compound & symmetry & method & result \\
\hline
BiGeSe$_4$ & P$\bar{1}$ & ML-r2SCAN+rVV10 & hole density of states mass 2.15 m_e \\
Ge$_4$O$_3$Rh$_5$ & P31m & ML-r²SCAN & colour CIELAB (L*) 72.3 \\
Au$_4$Ge$_2$Mg & C2/m & ML-r²SCAN & mean sound speed 1.47 km/s \\
Pb2Al5O9I & Pnn2 & ML-r²SCAN & cohesive energy with spin-orbit coupling 5.49 eV/atom \\
Cu$_2$Li$_5$MnNi$_2$O$_{10}$ & P$\bar{1}$ & ML-r2SCAN+U shifted to the HSE06 gap & Abbe number 7.9 \\
Cu$_2$Sb$_4$Sr$_3$ & C2/m & ML-r2SCAN+rVV10 & reflectance (450 nm) 42.4 % \\
EuHg & Pm$\bar{3}$m & ML-r²SCAN & universal anisotropy index 0.43 \\
FeMg$_4$Ti$_5$ & P4/mmm & ML-r²SCAN & states at Fermi level 0.600 per eV per atom \\